# ML estimates for real and hypothetical materials (not calculations)

RbK2LiGe2Sn2 [Pmmn], (1 1 0) facet by ML-r²SCAN -> E$_{surf}$ 0.28 J m⁻²